Surrogate-model predictions

ML-DFT-HSE06 run on HfZrO4 [Pc, no. 7], Zn dopant on a Zr site complexed with a Na dopant on a Zr site, an ordered alloy finished: pairing energy for Na_Zr^{3-} + Zn_Zr^{2-} → (Na_Zr–Zn_Zr)^{5-} (positive if bound) = -0.67 eV
surrogate DFT-HSE06 run on MgO [Fm-3m], Be on Mg's site next to a vacancy of O finished: pairing energy for Be_Mg^{0} + V_O^{+} → (Be_Mg–V_O)^{+} (positive if bound) = 0.52 eV
ML-predicted DFT-HSE06 run on wurtzite BeO [P63mc], Fe on Be's site next to interstitial Li finished: pairing energy for Fe_Be^{0} + Li_i^{+} → (Fe_Be–Li_i)^{+} (positive if bound) = 0.2 eV
ML-estimated DFT-HSE06 run on InGaZnO4 [P2/m, no. 10], Al dopant on an In site complexed with an Ag dopant on a Zn site, an ordered alloy finished: pairing energy for Ag_Zn^{+} + Al_In^{0} → (Ag_Zn–Al_In)^{+} (positive if bound) = 0.24 eV
ML-DFT-HSE06 run on Si, substitutional Zn atom complexed with a substitutional Fe atom (remark: shallow levels aren't counted) finished: acceptor ionization energy (0/−) = 0.63 eV
estimated DFT-HSE06 run on cubic In2O3, Na dopant on an In site complexed with a Ca dopant on an In site (remark: shallow levels aren't counted) finished: E(+/0) - E_VBM = 0.41 eV
estimated DFT-HSE06 run on cubic Y2O3, Zn dopant on an Y site complexed with a Fe dopant on an Y site finished: pairing energy for n-type limit, E_F = E_c (positive if bound) = -0.7 eV
surrogate DFT-HSE06 run on baddeleyite-type HfO2, Mn at an interstitial site complexed with a Mg dopant on a Hf site (remark: shallow levels aren't counted) finished: E(2+/+) - E_VBM = 2.05 eV
ML-DFT-HSE06 run on zinc blende ZnS [F-43m, no. 216], Li at an interstitial site complexed with a La dopant on a Zn site finished: pairing energy for p-type limit, E_F = E_v (positive if bound) = -0.24 eV
ML-predicted DFT-HSE06 run on cubic diamond (C), substitutional Te atom complexed with a substitutional P atom (remark: shallow levels aren't counted) finished: E(3+/2+) - E_VBM = 1.53 eV
ML-predicted DFT-HSE06 run on ZnTe, diffusion of Zn-site Hf via Zn vacancies, q=-2 finished: migration barrier = 1.61 eV
ML-DFT-HSE06 run on 4H-SiC [P6_3mc, no. 186], vanadium dopant on a C site complexed with an As dopant on a Si site (remark: shallow levels aren't counted) finished: E(+/0) - E_VBM = 2.04 eV
surrogate DFT-r2SCAN run on LiTaO3 [R3c], Ni migration by the interstitial mechanism, rhombohedral, charge +1 finished: migration barrier = 1.24 eV
ML-estimated DFT-HSE06 run on α-Al2O3 [R-3c], K on Al's site next to Mg on Al's site (remark: shallow levels aren't counted) finished: E(2+/+) - E_VBM = 0.3 eV
estimated DFT-HSE06 run on argutite (GeO2), Si dopant on a Ge site complexed with a Br dopant on an O site finished: pairing energy for Br_O^{+} + Si_Ge^{0} → (Br_O–Si_Ge)^{+} (positive if bound) = -0.02 eV
surrogate DFT-HSE06 run on beta-Ga2O3 [C2/m, no. 12], Cr at an interstitial site complexed with Be at an interstitial site finished: pairing energy for E_F = E_v + E_g/2 (positive if bound) = -1.03 eV
ML-predicted DFT-HSE06 run on wurtzite GaN [P63mc], Cu on Ga's site next to Li on Ga's site finished: pairing energy for Cu_Ga^{2-} + Li_Ga^{2-} → (Cu_Ga–Li_Ga)^{4-} (positive if bound) = -1.83 eV
ML-predicted DFT-HSE06 run on anatase TiO2, H at an interstitial site complexed with an I dopant on an O site finished: pairing energy for I_O^{5+} + H_i^{+} → (I_O–H_i)^{6+} (positive if bound) = -0.29 eV
ML-DFT-HSE06 run on monoclinic ZrO2, W dopant on a Zr site complexed with a Ga dopant on a Zr site finished: pairing energy for Ga_Zr^{-} + W_Zr^{-} + e⁻ → (Ga_Zr–W_Zr)^{3-} (positive if bound) = 0.01 eV
ML-DFT-HSE06 run on alpha-quartz SiO2, Zn dopant on a Si site complexed with a Hf dopant on a Si site finished: pairing energy for Hf_Si^{0} + Zn_Si^{2-} → (Hf_Si–Zn_Si)^{2-} (positive if bound) = 0.04 eV
ML-predicted DFT-HSE06 run on rutile SnO2 [P4_2/mnm, no. 136], interstitial N diffusion, q=+5 finished: migration barrier = 1.16 eV
surrogate DFT-HSE06 run on AlN, Si dopant on a N site complexed with an I dopant on a N site (remark: shallow levels aren't counted) finished: E(+/−) - E_VBM = 4.77 eV
ML-estimated DFT-r2SCAN run on CaF2 [Fm-3m], Se migration by the interstitial mechanism, fluorite-type, charge +2 finished: migration barrier = 1.49 eV
ML-estimated DFT-r2SCAN run on bulk 2H-WSe2 [P6_3/mmc, no. 194], interstitial Cr diffusion, q=0 finished: migration barrier = 1.07 eV
ML-estimated DFT-HSE06 run on Ge, Be at an interstitial site complexed with a substitutional Pt atom (remark: shallow levels aren't counted) finished: E(+/0) - E_VBM = 0.07 eV
estimated DFT-HSE06 run on zinc-blende SiGe [F-43m], S on Ge's site next to Zn on Ge's site, an ordered alloy finished: pairing energy for S_Ge^{+} + Zn_Ge^{2-} → (S_Ge–Zn_Ge)^{-} (positive if bound) = 0.78 eV
ML-estimated DFT-r2SCAN run on TiN [Fm-3m], Cd migration by the vacancy mechanism, rock-salt, on Ti's site, paired with a vacancy of Ti finished: migration barrier = 3.57 eV
estimated DFT-HSE06 run on rhombohedral perovskite LaAlO3, Si dopant on an Al site complexed with a Be dopant on a La site finished: pairing energy for Be_La^{3-} + Si_Al^{+} → (Be_La–Si_Al)^{2-} (positive if bound) = 0.58 eV
ML-estimated DFT-r2SCAN run on rock salt TaC [Fm-3m, no. 225], diffusion of Ta-site Pd via Ta vacancies finished: migration barrier = 4.28 eV
surrogate DFT-HSE06 run on beta-Si3N4 [P6_3/m, no. 176], Sn dopant on a Si site complexed with an As dopant on a Si site (remark: shallow levels aren't counted) finished: E(−/3−) - E_VBM = 4.63 eV
estimated DFT-r2SCAN run on Nb, diffusion of Nb-site Pd via Nb vacancies finished: migration barrier = 1.29 eV
ML-predicted DFT-HSE06 run on c-BN, F dopant on a N site complexed with a Be dopant on a B site finished: pairing energy for neutral defects (positive if bound) = 5.54 eV